ML estimates for real and hypothetical materials (not calculations).

## nickel(110) contact to α-In2Se3 monolayer (tetrahedral indium down)
ML-r2SCAN+rVV10 results
work of adhesion W_adh for rigid separation: 2.93 J/m2

## Er4O4S3 (Amm2), (001)-oriented surface
ML-r²SCAN results
remark: 4f levels left out
VBM depth below vacuum: 6.26 eV

## Al2ScF9 (P-3m1), (01-11) surface, from the bulk band edges
ML-HSE results
VBM depth below vacuum: 12.06 eV

## Cd6Fe3NiW3CO21 (Immm), pair of Fe_W and W_Fe antisite defects, charge: 0
ML-r2SCAN+U results
energy cost of swapping two nearby atoms: 1.26 eV

## R-3m GST124(0001)/Pm-3m strontium titanate (110) heterojunction, fit 2
ML-r2SCAN+rVV10 with HSE06 band edges results
valence band offset (GeSb2Te4 relative to SrTiO3): 2.38 eV

## Mg2Y on InAs(001)
ML-r²SCAN results
areal energy density of the interface: -1.28 J/m2

## a-Si0.61B0.12Se0.27
ML-r2SCAN+rVV10 results
remark: a learned potential made the glass
modulus of elasticity in tension: 65 GPa

## Fm-3m sodium fluoride (100)/Ibam Ba2ZnSb2(010) interface
ML-r2SCAN+rVV10 results
remark: this method failed a lab check
separation work: 0.34 J/m2